the iron(110)/scheelite-type calcium molybdate (001) interface was studied in ML-r2SCAN+rVV10 (remark: this method failed a lab check), where its separation work equals 1.31 J m⁻².
Within ML-r2SCAN, Be₃BaO₄ (space group P4₁) (evaluated at temperature T = 300 K) is found to have an isotopically pure lattice thermal conductivity of 6.0 W/(m·K).
CoZn13 on diamond(111) was studied in ML-r2SCAN, where its interface energy equals 3.37 J m⁻².
Within ML-r2SCAN+rVV10, a (001)-oriented C₁₉H₁₅NO₂ surface (space group P-1) is found to have an ionisation energy of 5.08 eV.
In₂PrCsBr₆ (space group R3) was studied in ML-r2SCAN+rVV10, where its effective mass of holes equals 2.54 m₀.
monolayer α-In2Se3 (tetrahedral In down) on Ir(110) was studied in ML-r2SCAN+rVV10, where its work of separation without relaxation equals 2.73 J m⁻².
A neutral selenium-site vacancy in SnAlCuSe₄ (space group I-4) (at the Se-rich extreme) was studied in ML-r2SCAN+rVV10, where its defect formation energy equals 2.02 eV.
Within ML-r2SCAN+D3, melt-quenched amorphous As₅₁S₄₆Ge₃ (remark: a learned potential made the glass) is found to have a predicted gap without tail states of 1.85 eV.